Rough figures, taken from calculations and perturbed at random

sapphire (Al2O3), La at a site normally held by Al paired with the La-on-Al substitution at nearest-neighbour distance by approximate HSE06 => binding energy of the -1 complex 0.17 eV
HfZrO4 [Pc], Ti_Hf-Y_Hf complex, an ordered alloy by approximate HSE06 (remark: the host may rearrange around Ti_Hf–Y_Hf(+1); the host may rearrange around Ti_Hf(+2); the host may rearrange around Y_Hf(+1)) => Fermi-level-dependent binding energy at the host's own trapped hole's level 0.16 eV
monoclinic HfO2, complex of N on the O site and Si at a Hf site by approximate HSE06 (remark: the host may rearrange around N_O(+3)) => energy lowering upon pairing, N_O(+3) + Si_Hf(0) → N_O–Si_Hf(+3) 2.86 eV
bixbyite In2O3 [Ia-3], Mg on In's site next to Zn on In's site by approximate HSE06 => binding energy associated with Mg_In(-1) + Zn_In(-1) → Mg_In–Zn_In(-2) -0.57 eV
beta-Ga2O3 [C2/m], Fe on Ga's site next to Ge on Ga's site by approximate HSE06 => complex binding energy, Fe_Ga(+1) + Ge_Ga(+1) → Fe_Ga–Ge_Ga(+2) 0.12 eV
zinc-blende GaAs, complex of O substituting for As and a Zn atom occupying a Ga site by approximate HSE06 => complex binding energy for total charge 0 1.09 eV
litharge-type SnO, V_O defect and N occupying one O site on neighbouring sites by approximate HSE06 => binding energy with pair and constituents neutral 1.01 eV
wurtzite GaN, Mn at a site normally held by Ga and substitutional P on the N site side by side by approximate HSE06 => binding energy in the neutral charge state 0.48 eV
3C-SiC, interstitial H atom and the O_C substitutional defect on neighbouring sites by approximate HSE06 => binding energy (positive if they attract) (Fermi level at the conduction band's bottom) 1.31 eV
orthorhombic Si2N2O, complex of boron at a silicon site and a missing oxygen atom by approximate HSE06 => binding energy at E_F = the conduction band's bottom -0.88 eV
wurtzite AlN [P63mc], Al monovacancy and Ga on the Al sublattice side by side by approximate HSE06 (remark: Ga_Al–v_Al can rearrange into a lower defect; v_Al can rearrange into a lower defect) => binding energy for all-neutral constituents -0.05 eV
beta-Si3N4 [P63/m], Mg_Si substitutional defect and Mg on the Si sublattice on neighbouring sites by approximate HSE06 (remark: the host may rearrange around Mg_Si–Mg_Si(-1)) => pair binding energy at total charge -1 0.99 eV